Rough figures, taken from calculations and perturbed at random

4H-SiC, Ti<sub>Si</sub>–C<sub>i</sub> complex | approximate DFT-HSE06 | pairing energy for Ti<sub>Si</sub><sup>0</sup> + C<sub>i</sub><sup>-1</sup> -> (Ti<sub>Si</sub>–C<sub>i</sub>)<sup>-1</sup> (energy cost of separating the pair) 1.59 eV
monoclinic HfO<sub>2</sub>, Sn<sub>Hf</sub>–N<sub>i</sub> complex | approximate DFT-HSE06 (remark: N_i can rearrange into a lower defect) | pairing energy for Sn<sub>Hf</sub><sup>0</sup> + N<sub>i</sub><sup>+2</sup> -> (Sn<sub>Hf</sub>–N<sub>i</sub>)<sup>+2</sup> (energy cost of separating the pair) 0.01 eV
Si, Pt<sub>Si</sub>–H<sub>i</sub> complex | approximate DFT-HSE06 | pairing energy for Pt<sub>Si</sub><sup>0</sup> + H<sub>i</sub><sup>-1</sup> -> (Pt<sub>Si</sub>–H<sub>i</sub>)<sup>-1</sup> (energy cost of separating the pair) 1.74 eV
gallium nitride (GaN), Ge<sub>Ga</sub>–Vac<sub>Ga</sub> complex | approximate DFT-HSE06 | pairing energy for neutral pair from neutral constituents (energy cost of separating the pair) 2.59 eV